Estimates, from a fitted model

For each compound: ML-estimated band-gap energy [eV]; ML-estimated modulus of compression [GPa]; ML-estimated volume per atom [Å³]; ML-estimated Debye characteristic temperature [K]
Sc0.1Bi1.9Se3 0.47 41 28.1 176
AlAs0.94Sb0.06 2.01 73 23.1 383
Re2ZrO6 0.89 230 11.17 509
SrGe2H2O4 3.88 32 14.38 307
Hg3Sb0.12Bi1.88Se2Cl8 3.04 24 27.4 134
Cs5SnAs3 0.85 15 40.9 115
BaZrSe2.8S0.2 1.25 61 27.5 228
orthorhombic KErZnS3 (Cmcm) 3.34 37 24.0 254
K0.75BaLi0.25F3 10.01 52 17.03 314
Ag2SrSi0.99Ge0.01S4 2.12 53 21.7 233
Ga1.9Cu0.07S2.93 2.68 50 21.4 314
Sr3Cr0.2P0.8N3H0.22 1.03 65 18.31 336
PbS6Sb3Tl 1.46 27 25.5 182
CuAsSiS4 1.92 29 21.5 254
BiI0.1Br0.9 0.31 19 34.6 108
tetragonal GdSeCl (P4/nmm) 2.52 62 24.5 235
CsMgC3S3N3 4.85 14 21.7 199
orthorhombic Y3Ge5N9O (Pbcm) 3.24 150 12.98 517
Yb2B(PO4)3 4.25 90 11.93 476
B0.7Al0.3Sb 1.19 90 20.8 386
K0.92Rb0.08Zn4Bi5Te12 0.59 29 32.3 156
GeH4SF6 5.68 14 12.05 230
Li1.88Tl0.12TeWO6 3.87 50 12.80 309
O4Br6H8 3.36 10 16.76 168